Estimated by a model fitted to DFT

| crystal | space group | case | method | result |
|---|---|---|---|---|
| polar orthorhombic HfO2 | - | La occupying one Hf site in the first coordination shell of W occupying one Hf site | surrogate HSE06 | binding energy for La_Hf(-1) + W_Hf(+1) → La_Hf–W_Hf(0) 0.4 eV |
| diamond cubic Si | Fd-3m | complex of Sn on the Si site and interstitial Mn | ML-estimated HSE06 | association energy for Sn_Si(0) + Mn_i(+2) → Sn_Si–Mn_i(+2) 0.1 eV |
| 4H-SiC | - | one F atom in place of a host Si atom as a nearest neighbour of O substituting for C | estimated HSE06 | energy lowering upon pairing, F_Si(0) + O_C(+2) → F_Si–O_C(+2) 2.57 eV |
| hafnon, HfSiO4 | - | one Ta atom in place of a host Hf atom in the first coordination shell of one H atom in an interstitial position | ML-HSE06 | binding energy (positive if they attract) (Ta_Hf(+1) + H_i(+1) → Ta_Hf–H_i(+2)) -0.38 eV |